Surrogate-model predictions

2H-MoS2 in P63/mmc, Cl_i defect in the first coordination shell of Nb on the Mo sublattice; ML-predicted HSE06; neutral binding energy: 1.62 eV
α-quartz SiO2, Te_O-Y_Si pair; ML-estimated HSE06; binding energy of the complex formed via Te_O(+2) + Y_Si(+2) → Te_O–Y_Si(+4): 4.49 eV
wurtzite AlN, Ta on the Al site beside a Ga atom occupying an Al site; ML-HSE06; binding energy for Ga_Al(0) + Ta_Al(-2) → Ga_Al–Ta_Al(-2): 0.19 eV
4H-SiC in P63mc, Cl on Si's site next to interstitial O; estimated HSE06; binding energy for E_F pinned at the conduction band's bottom: 1.31 eV